formula & space group & functional & remark & result \\
\hline
amorphous Co31Ni46B23 & - & ML-r²SCAN & a learned potential made the glass & mass density (ρ) 8.31 g cm⁻³ \\
ZnxCd1−xSe (x = 0.1875)/AlAs0.3125P0.375Sb0.3125 on a (001) GaSb substrate & - & ML-HSE06+SOC & this method failed a lab check & valence band step from the second layer to the first layer -0.87 eV \\
Ca4IrO6 & Cmce, No. 64 & ML-HSE06 & - & predicted bandgap 1.40 eV \\
CuGeO3 & Pbca, No. 61 & ML-r²SCAN & without LO-TO splitting & highest Γ-point phonon frequency 861 cm^-1 \\
ZrPo & P6_3/mmc, No. 194 & ML-r²SCAN & - & unscreened plasma frequency 2.72 eV \\
ZnS(001)–GdB2 interface & - & ML-r²SCAN & - & interfacial energy per unit area (γ_int) -0.71 J m⁻² \\
melt-quenched amorphous boron zirconium aluminum silicon oxynitride (B0.6Zr0.26Al0.11Si0.03O0.857N0.525) & - & ML-r2SCAN with HSE06's shift & a learned potential made the glass; this method failed a lab check & predicted Tauc optical gap 3.95 eV \\
SnO2(101) with a Pt3Sn(111) overlayer & - & ML-r2SCAN+rVV10 & this method failed a lab check & interface separation energy 1.70 J m⁻² \\
Sr2Zn4AlGe3 & P-4m2, No. 115 & ML-r²SCAN & - & predicted bandgap 0.00 eV \\
Bi3Ir on amorphous SiO2 & - & ML-r²SCAN & a learned potential made the glass & unrelaxed W_sep 0.04 J m⁻² \\
Mg solute in Cu at 600 K & - & ML-r²SCAN & - & free energy of solute segregation to grain boundaries -0.46 eV \\
K2PtS2(001) on Si(100), fit 3 & - & ML-r2SCAN+rVV10 with HSE06 band edges & - & valence band step from the substrate to the film -0.43 eV \\